These calculated values have been blurred a little, so none is exact.

In the approximate DFT-r2SCAN description of Rh alloyed with F (T = 550 K), the free energy of segregation to grain boundaries is -1.2 eV.
At the approximate DFT-r2SCAN level, the free energy of segregation to grain boundaries for Ru alloyed with I (T = 450 K) is -1.42 eV.
The approximate DFT-r2SCAN prediction for the free energy of segregation to grain boundaries of gold in hexagonal close-packed cobalt at 650 K is about -0.42 eV.
When Ag alloyed with Pd (T = 450 K) is treated with approximate DFT-r2SCAN, the free energy of segregation to grain boundaries is 0.03 eV.
For Ir alloyed with Br (T = 400 K), the free energy of segregation to grain boundaries at the approximate DFT-r2SCAN level of theory is about -1.95 eV.
Turning to Ir alloyed with Ba (T = 750 K), the approximate DFT-r2SCAN free energy of segregation to grain boundaries amounts to about -3.64 eV.
Within the approximate DFT-r2SCAN approximation, the free energy of segregation to grain boundaries for W in Cu at 400 K takes the value about -0.3 eV.
For Re in Mo at 600 K, approximate DFT-r2SCAN gives the free energy of segregation to grain boundaries as about -0.3 eV.
In the approximate DFT-r2SCAN description of Al in Rh at 500 K, the free energy of segregation to grain boundaries is about -0.20 eV.
According to approximate DFT-r2SCAN, the free energy of segregation to grain boundaries for Mn in Ta at 400 K equals -0.80 eV.
We report the approximate DFT-r2SCAN free energy of segregation to grain boundaries for W alloyed with Ga (T = 800 K) as -1.3 eV.
The value we adopt for the approximate DFT-r2SCAN free energy of segregation to grain boundaries of Ta alloyed with K (T = 800 K) is -2.06 eV.
With the approximate DFT-r2SCAN functional, the free energy of segregation to grain boundaries for Tl in W at 900 K works out to -1.61 eV.
In approximate DFT-r2SCAN, the free energy of segregation to grain boundaries associated with Co alloyed with N (T = 750 K) is -0.76 eV.
Q: What is the approximate DFT-r2SCAN free energy of segregation to grain boundaries for Cd in W at 550 K? A: -1.64 eV.
The short answer is that the approximate DFT-r2SCAN free energy of segregation to grain boundaries for manganese in hexagonal close-packed cobalt at 850 K is -0.4 eV.
At the approximate DFT-r2SCAN level, the free energy of segregation to grain boundaries for W alloyed with Mn (T = 400 K) is -0.6 eV.
